Approximate values from a learned model for known or invented materials

When 1L-MoSi₂N₄ in contact with TiS₂ is calculated with ML-r2SCAN+rVV10, the unrelaxed work of adhesion is 0.29 J m-2.